Th3N4 (space group R-3m); ML-r²SCAN (remark: without LO-TO splitting); highest-frequency Γ mode without LO–TO splitting 575 1/cm
Nb(110) on Ta2O5(110) (B-type pentoxide structure); ML-r2SCAN+rVV10 (remark: this method failed a lab check); work of separation W$_{sep}$ 2.0 J/m²
Ba$_{2}$SmSbO$_{6}$ (space group P2$_{1}$/c), neutral missing O atom, O-rich regime; ML-r²SCAN; defect formation energy 4.8 eV
MgCdO$_{2}$ (space group P3m1); ML-r²SCAN; static dielectric constant κ 8
amorphous Mg60Al40 oxide; ML-r²SCAN (remark: a learned potential made the glass); static dielectric constant 9
AgTi2Te4 (space group Imma), (011) surface; ML-RPBE; ΔE_H (RPBE) 0.5 eV
Ga$_{0.5625}$Al$_{0.4375}$Sb–In$_{0.5}$Al$_{0.5}$As$_{0.5625}$P$_{0.4375}$ heterointerface, (110) orientation, at the in-plane lattice constant of InP; ML-HSE06 with spin–orbit coupling (remark: this method failed a lab check); valence band step from In$_{0.5}$Al$_{0.5}$As$_{0.5625}$P$_{0.4375}$ to Al$_{0.4375}$Ga$_{0.5625}$Sb 1.1 eV
monolayer MoTe2 on Zr(0001); ML-r2SCAN+rVV10 with HSE06 band edges (remark: this method failed a lab check); Φ$_{Bn}$ 0.6 eV
amorphous SiO$_{2}$/HfO$_{2}$ interface modified by an oxide layer of 75 at.% La and 25 at.% Ta on a cation basis; ML-r²SCAN (remark: a learned potential made the glass; this method failed a lab check; the HfO2 is largely crystalline); change in threshold voltage -0.50 V
Mo$_{19}$Si$_{5}$ (space group Pmmm), (110) slab; ML-r²SCAN; surface formation energy 2.8 J/m²
C6H7ClN2O3Pb (space group P21/c), (100) surface, from the bulk band edges; ML-HSE; ionization potential (IP) 6.6 eV
CaV2O6 (space group C2/m), Y on Ca's site; ML-HSE (remark: further charges may be stable); (1+/0) thermodynamic transition level above the valence band edge 3.5 eV